According to ML-r²SCAN, the (110) face of tetragonal Hf2TiO6 in P42/mnm has an ionization energy of 7.63 eV.
According to ML-r²SCAN, the (001) face of orthorhombic TlAgF4 in Pnma has an ionization energy of 7.22 eV.
At the ML-r²SCAN level, the (100) face of orthorhombic MgAl(PO4)F2 in Pna21 shows an ionization energy of 8.13 eV.
At the ML-r²SCAN level, the (110) face of cubic lithium zinc phosphide in F-43m shows an ionization energy of 4.17 eV.
At the ML-r2SCAN+rVV10 level, the (01-1) face of triclinic Cd2Cu4Si2Te3S5 in P-1 shows an ionization energy of 5.18 eV.
At the ML-r²SCAN level, the (10-1) face of monoclinic HgGe(PO4)2 in C2/m shows an ionization energy of 8.21 eV.
According to ML-r²SCAN, the (001) face of tetragonal Li2SrPbO4 in I-42m has an ionization energy of 5.25 eV.
At the ML-r2SCAN+rVV10 level, the (100) face of tetragonal Rb3PdF5 in P4/mbm shows an ionization energy of 5.35 eV.
According to ML-r²SCAN, the (100) face of orthorhombic CdZn11Ti24O60 in Imm2 has an ionization energy of 6.85 eV.
According to ML-r²SCAN, the (10-2) face of monoclinic C6H8N2O4S in P21/m has an ionization energy of 6.02 eV.
At the ML-r2SCAN+rVV10 level, the (0001) face of rhombohedral calcium thioaluminate in R-3m shows an ionization energy of 5.66 eV.
At the ML-r²SCAN level, the (010) face of orthorhombic RbN3As3 in Pbam shows an ionization energy of 4.02 eV.